Machine-learning estimates, not calculations

tetragonal WSi$_{2}$ (110) on top of hexagonal ZrNi$_{3}$ (0001); surrogate r2SCAN+rVV10; work per unit area to separate the interface into two free surfaces 4.45 J/m²
film of Ni (001) on AlPO$_{4}$ (10$\bar{1}$2) (berlinite type); surrogate r2SCAN+rVV10 (remark: this method failed a lab check: a work of adhesion's change between two substrates); reversible work per unit area to separate the interface into two free surfaces 1.11 J/m²
cubic NdMg$_{2}$ (111) on top of trigonal PtTe$_{2}$ (0001); surrogate r2SCAN+rVV10; work per unit area to separate the interface into two free surfaces 1.84 J/m²
monoclinic TaON (100) on top of tetragonal MnF$_{2}$ (100); surrogate r2SCAN+rVV10; work per unit area to separate the interface into two free surfaces 1.5 J/m²
tetragonal Ta$_{2}$B (001) on top of cubic Cr (100); surrogate r2SCAN+rVV10; work per unit area to separate the interface into two free surfaces 4.21 J/m²
cubic ThRh$_{3}$ (100) on top of monoclinic As$_{2}$Te$_{3}$ (100); surrogate r2SCAN+rVV10 (remark: this method failed a lab check: work of separation); work per unit area to separate the interface into two free surfaces 3.42 J/m²
P63/mmc PtSb(10-11) on P21/m Nb2Se3(10-1); surrogate r2SCAN+rVV10; work per unit area to separate the interface into two free surfaces 0.94 J/m²
Pm-3m PrCd(111) on P-3m1 Rb2PtC2(11-20); surrogate r2SCAN+rVV10 (remark: this method failed a lab check: work of separation); work per unit area to separate the interface into two free surfaces 1.14 J/m²
Pnma Ru2Si(001) on P4/mmm TiAl(110); surrogate r2SCAN+rVV10; work per unit area to separate the interface into two free surfaces 4.12 J/m²
orthorhombic RbO (011) on top of tetragonal InGaSb$_{2}$ (100) [zincblende (110)]; surrogate r2SCAN+rVV10; work per unit area to separate the interface into two free surfaces 0.3 J/m²
cubic CaO (100) on top of cubic Li$_{2}$Te (111); surrogate r2SCAN+rVV10; work per unit area to separate the interface into two free surfaces 0.63 J/m²
cubic GaSb (110) on top of tetragonal PbTiO$_{3}$ (210); surrogate r2SCAN+rVV10; work per unit area to separate the interface into two free surfaces 0.8 J/m²
I4/mmm Mn2Au(001) on I4/m Ta4N5(001); surrogate r2SCAN+rVV10; work per unit area to separate the interface into two free surfaces 2.92 J/m²
F-43m ZnSe(110) on I4/mmm SnF4(001); surrogate r2SCAN+rVV10; work per unit area to separate the interface into two free surfaces 0.19 J/m²
TiAl(101) on ThO2(111) (fluorite structure); surrogate r2SCAN+rVV10 (remark: this method failed a lab check: a work of adhesion's change between two substrates); reversible work per unit area to separate the interface into two free surfaces 1.25 J/m²
cubic Ni (100) on top of cubic Al (110); surrogate r2SCAN+rVV10; work per unit area to separate the interface into two free surfaces 4.12 J/m²
tetragonal NbP (001) on top of hexagonal Ho (0001); surrogate r2SCAN+rVV10; work per unit area to separate the interface into two free surfaces 3.7 J/m²
tetragonal Hf$_{2}$Ge (211) on top of tetragonal V$_{5}$Si$_{3}$ (100); surrogate r2SCAN+rVV10; work per unit area to separate the interface into two free surfaces 3.98 J/m²
tetragonal Ti$_{2}$N (110) on top of trigonal Pd$_{3}$P$_{2}$S$_{8}$ (0001); surrogate r2SCAN+rVV10 (remark: this method failed a lab check: work of separation); work per unit area to separate the interface into two free surfaces 4.01 J/m²
Pnma TiSi(001) on P4/mmm CoPt(100); surrogate r2SCAN+rVV10; work per unit area to separate the interface into two free surfaces 3.98 J/m²
tetragonal Ag$_{4}$SiO$_{4}$ (101) on top of hexagonal BN (0001); surrogate r2SCAN+rVV10; work per unit area to separate the interface into two free surfaces 0.51 J/m²
tetragonal Y$_{2}$BiO$_{2}$ (103) on top of monoclinic ZrSe$_{3}$ (001); surrogate r2SCAN+rVV10 (remark: this method failed a lab check: work of separation); work per unit area to separate the interface into two free surfaces 0.73 J/m²
hexagonal LiO (11$\bar{2}$0) on top of rhombohedral Sr$_{3}$P$_{2}$O$_{8}$ (01$\bar{1}$2); surrogate r2SCAN+rVV10; work per unit area to separate the interface into two free surfaces 1.4 J/m²
cubic PtIn$_{2}$ (110) on top of cubic BP (110); surrogate r2SCAN+rVV10 (remark: this method failed a lab check: work of separation); work per unit area to separate the interface into two free surfaces 1.82 J/m²
cubic NbN (100) on top of tetragonal Y$_{2}$BiO$_{2}$ (101); surrogate r2SCAN+rVV10; work per unit area to separate the interface into two free surfaces 1.24 J/m²
cubic BaMoO$_{3}$ (100) on top of cubic InTe (100); surrogate r2SCAN+rVV10; work per unit area to separate the interface into two free surfaces 1.04 J/m²
P63/m Nb3Se4(11-20) on Pm-3n W(100); surrogate r2SCAN+rVV10; work per unit area to separate the interface into two free surfaces 2.57 J/m²
Fm-3m NaH(100) on P4/nmm WO3(001); surrogate r2SCAN+rVV10; work per unit area to separate the interface into two free surfaces 0.5 J/m²
cubic LaPd$_{3}$ (110) on top of cubic Gd$_{2}$Ti$_{2}$O$_{7}$ (110); surrogate r2SCAN+rVV10 (remark: this method failed a lab check: work of separation); work per unit area to separate the interface into two free surfaces 1.38 J/m²
orthorhombic NbB (111) on top of rhombohedral CuRhO$_{2}$ (10$\bar{1}$4); surrogate r2SCAN+rVV10 (remark: this method failed a lab check: work of separation); work per unit area to separate the interface into two free surfaces 3.58 J/m²
trigonal Ti$_{3}$O (0001) on top of orthorhombic ZrSi$_{2}$ (010); surrogate r2SCAN+rVV10; work per unit area to separate the interface into two free surfaces 5.29 J/m²
cubic Pd (100) on top of orthorhombic PdGe (111); surrogate r2SCAN+rVV10; work per unit area to separate the interface into two free surfaces 3.71 J/m²